formula & space group & functional & conduction-band effective mass [m_e] \\
\hline
Ga2 Hf1 O5 & Pnnm & ML-r2SCAN & 0.38 \\
Cs2 O6 Pb1 U1 & R3 & ML-r2SCAN & 3.0 \\